Estimates, from a fitted model

Columns: ML-estimated shear modulus [gigapascals]; ML-estimated bulk modulus [GPa]; ML-estimated melting point [K]; ML-estimated volume per atom [Å³]; ML-estimated Debye characteristic temperature [K]
MnPt8 | 81 255 1861 14.96 255
Cu0.6Cd0.4O | 37.2 97 1358 11.67 314
Dy1.8Pr0.2O3 | 65 150 2504 15.20 386
LaTaO2Br | 42.3 71 1797 18.20 261
Ge0.73Sn0.27 | 37.7 67 799 25.4 299
H2Ru3Cl11 | 8.0 14.2 448 21.8 172
GdLi | 13.9 26.5 981 27.4 201
La3Ti2 | 16.3 38.4 1099 29.3 168
O1.971Y0.1Zr0.9 | 81 182 2356 11.63 546
Hf2Zr | 46.9 102 2150 22.7 239
MnCoPd | 65 135 1516 13.63 345
Nd3Ni1.34Sn6.9B0.1 | 35.4 72 1308 24.4 237
Si0.99Ge0.01C1.017B0.015 | 182 211 2643 10.39 1079
Ga0.1Al1.9O3 | 146 240 2058 8.74 960
Ni0.72Fe0.28Te | 28.3 60 1131 19.48 227
LiIn2AsSe2 | 18.5 40.0 1174 26.3 225
BaCsCl3 (Pm-3m) | 10.5 21.9 1087 35.7 179
AlMo3N | 120 247 2014 13.14 458
Fe3Co2(SiO4)3 (Ia-3d) | 73 161 1587 10.08 617
Bi2InAg3Se6 | 17.8 56 1006 24.7 169
Ba0.92Ni4Sb3.96Sn8.04 (Im-3) | 40.8 82 1044 22.9 262
Cd0.8La0.2 (P63/mmc) | 20.5 54 1063 24.9 181
CuTe10Ga6 | 19.8 35.6 1087 30.0 207
Ni5H8C2 | 43.8 108 811 6.65 480